# A fitted model's guesses for known or invented materials

Calculations on ScMoBC in Cmcm with ML-r2SCAN meta-GGA yield a predicted bandgap of 0.0 eV. With ML-r2SCAN meta-GGA, we obtain for GaN(000-1) contacted by Mg an interface energy E_int of -0.3 J/m². With ML-r2SCAN meta-GGA, we obtain for Li2Hf6Os5Al2Sb6 in C2, no. 5 a bulk modulus B of 148 GPa. Calculations on TiGe2(001) on a ZnTe(100) substrate with ML-r²SCAN+rVV10 (remark: this method failed a lab check) yield an interfacial work of separation of 1.0 J/m². With ML-r2SCAN meta-GGA, we obtain for the O_Ba + Ba_O antisite pair in Ba5Zr4O12 in I4/mmm, no. 139 (charge: 0) a formation energy of a pair of neighbouring anti-site defects of 6.1 eV. Calculations on 1L-MoSe2 supported on CuZn(110) with ML-r²SCAN+rVV10 with HSE06 band edges (remark: this method failed a lab check) yield an electron barrier height of 0.6 eV. With ML-r²SCAN with HSE06 band edges, we obtain for Li on S's site in LiBaLuS3 in Cmcm (in the growth that favours it most) (remark: further charges may be stable) a midgap formation energy of 0.1 eV. Calculations on the (0001) surface plane of Fe2Au2C in P-3m1, no. 164 with ML-r2SCAN meta-GGA yield a work function Φ of 4.7 eV. Calculations on Nb2O5 in C2/c with ML-r2SCAN meta-GGA yield a static relative permittivity of 37. Calculations on the junction between BaTi0.25Hf0.75O3 and SrSn0.25Hf0.75O3, (001) orientation, at the in-plane lattice constant of PbZr0.25Sn0.75O3 with an ML model of a dielectric-dependent hybrid + SOC (remark: this method failed a lab check) yield a VBO (BaHf0.75Ti0.25O3 relative to SrHf0.75Sn0.25O3) of 0.4 eV. With ML-GW (G0W0 from r²SCAN), we obtain for Sr4AsSbO in I4mm, no. 107 a predicted bandgap of 2.3 eV. Calculations on the (213) surface plane of CuAu2InTe4 in I-42m, no. 121 with ML-r²SCAN+rVV10 yield a surface energy γ of 0.4 J/m².